{"compound": "Fe₄Cr₂F", "space_group": "R3̄m, #166", "method": "ML-DFT (r2SCAN)", "ΔHf [eV/atom]": -0.22}
{"compound": "Sb(0001) on Cu2O(111) (cuprite structure)", "method": "ML-r2SCAN+rVV10", "remark": "this method failed a lab check", "work of interfacial separation per unit area [J m⁻²]": 0.77}